# Output of a DFT surrogate (not first-principles results)

We ran ML-r²SCAN on orthorhombic Mg4HfN4 in Cmcm and found that its average linear thermal expansion coefficient at 300 K is 7.9 ppm/°C.

We ran ML-r²SCAN on cubic YLaSbAu in F-43m and found that its predicted energy gap is 0.00 eV.

We ran ML-r²SCAN+rVV10 on amorphous 71.3Ta2O5-13.9Al2O3-14.8HfO2 (mol%) (remark: a learned potential made the glass) and found that its energy of formation is -3.10 eV/atom.

We ran ML-r²SCAN on trigonal Ge3Te5 in P-3m1 and found that its G-modulus is 8.6 GPa.

When Nb3Ta8Pt in R3m is calculated with ML-r²SCAN, the predicted energy gap is 0.00 eV.

When Pm-3m SrMg(100) on Fm-3m Au(111) is calculated with ML-r²SCAN+rVV10 (remark: this method failed a lab check), the work of separation is 2.57 J/m^2.

We ran ML-r²SCAN on monoclinic Y6CrSe2S3 in C2/m and found that its G-modulus is 47.6 GPa.

When CsPt2Se3 in R-3m is calculated with ML-r²SCAN+rVV10 (remark: without LO-TO splitting), the ω_max(Γ) is 234 cm⁻¹.

We ran ML-r²SCAN+rVV10 on triclinic KC3O2N4H3 in P-1 and found that its effective hole mass is 12.0 m_e.

We ran ML-r²SCAN on monoclinic Na2TiMoO6 in Cm and found that its effective mass of electrons is 2.06 m_e.

We ran ML-HSE on tetragonal BaCaMn2P2Mg2 in P4mm and found that its predicted energy gap is 0.04 eV.

When the Ni(111)/AlN(0001)B interface, coincidence cell 2 is calculated with ML-r²SCAN+rVV10 with HSE06 band edges (remark: this method failed a lab check), the n-type barrier height is 2.81 eV.

We ran ML-r²SCAN on monoclinic Ca4RuClO10 in Pc and found that its G-modulus is 41.8 GPa.

When a CdSe/Hg0.1875Cd0.8125S0.375Se0.625 heterostructure (substrate: GaSb(110)) is calculated with ML-HSE06 with spin–orbit coupling (remark: this method failed a lab check), the CBM of Hg0.1875Cd0.8125S0.375Se0.625 relative to CdSe is -0.25 eV.

We ran ML-r²SCAN on paired Mg-on-Zn and Zn-on-Mg antisites in cubic MgZn7Se8 in F-43m (charge: 0) and found that its formation energy of a close antisite pair is -0.11 eV.

When crystalline PtBe on a-ZrO2 is calculated with ML-r²SCAN (remark: a learned potential made the glass; this method failed a lab check), the effective work function is 4.32 eV.